Machine-learning estimates for real and hypothetical materials (not simulated directly):

Crystal, Symmetry, System, Theory, Remark, Result
F3 Mo2 O6 Sr2 Y1, Pbcn, for T = 300 K, ML-DFT (r2SCAN), -, phonon frequency at which cumulative κ_lat reaches 90% of the total 305 cm^-1
Cd2 In1 Li1 Se4, Cm, -, ML-r2SCAN+rVV10, -, longitudinal sound velocity 3.5 km/s
F7 Ge4 Y3, C2/m, -, ML-DFT (r2SCAN), -, E_coh per atom 5.3 eV per atom
Ag8 F6 Hf3 Li4 N6, Cc, -, ML-r2SCAN+rVV10 and r2SCAN, -, effective longitudinal optical phonon frequency 42 meV
Na1 Ni1 Np1 S3, Cmcm, -, ML-DFT (r2SCAN), -, vibrational free energy at 100 K 29 meV per atom
Ge2 La2 Ni1, C2/m, -, ML-DFT (r2SCAN), -, Debye sound velocity v_D 2.6 km/s
K2GaBO4, P42/mcm, -, ML-r2SCAN shifted to the HSE06 gap, -, birefringence at a wavelength of 589 nm 0.016
CaLaAgZn, F-43m, -, ML-DFT (r2SCAN), -, Im ε_inter at ħω = 1.25 eV 15
Mg14 Mn1 Zn1, P-6m2, -, ML-DFT (r2SCAN), -, √⟨v_F²⟩ 7.5 ×10⁵ m/s
amorphous Ti84Si16 oxide, -, -, ML-r2SCAN with HSE06's shift, a learned potential made the glass; this method failed a lab check, refractive index n at λ = 633 nm 2.24
As1 In24 O56 V7, Fmm2, -, ML-r2SCAN shifted to the HSE06 gap, -, long-wavelength refractive index 2.1
Ag1 Fe2 O6 Rh1, R3, -, ML-DFT (r2SCAN), -, vibrational free energy at 1000 K -226 meV per atom